Surrogate-model predictions for materials that may not exist (not simulated directly):

With ML-HSEsol, we obtain for Gd2Cs8Te4Se3 in Pc, No. 7 a static dielectric constant of 8.2.

Calculations on NbCuO4 in I4/mcm, No. 140 with ML-r2SCAN+U and HSE06 yield a static dielectric constant of 44.8.

With ML-DFT (r2SCAN), we obtain for Sr4Ti3SiB8O24 in R-3, No. 148 a static dielectric constant of 13.2.

Calculations on LaBTe2 in R-3m, No. 166 with ML-r2SCANh yield a static dielectric constant of 16.4.

With ML-HSEsol, we obtain for Co15Zn8LuS32 in R-3m, No. 166 a static dielectric constant of 11.8.

With ML-DFT (r2SCAN), we obtain for In3GaO6 in R-3 a static dielectric constant of 11.4.

Calculations on Hf2PbO6 in Pbcn, No. 60 with ML-DFT (r2SCAN) yield a static dielectric constant of 21.9.

With ML-r2SCAN and r2SCAN+rVV10, we obtain for CsCoSiS4 in P21/c a static dielectric constant of 7.6.

With ML-r2SCAN+U+rVV10 and HSE06, we obtain for MnMgNa2Br6 in P63/mmc, No. 194 a static dielectric constant of 7.0.

With ML-r2SCAN and r2SCAN+rVV10, we obtain for Ag4ZnGe2S3O4 in Cmc21, No. 36 a static dielectric constant of 10.6.

Calculations on C8H17B10NO in P21, No. 4 with ML-r2SCAN and HSE06 yield a static dielectric constant of 3.62.

With ML-DFT (r2SCAN), we obtain for Hg3Ag10Cu6Ge6Se12S11 in P1, No. 1 a static dielectric constant of 15.0.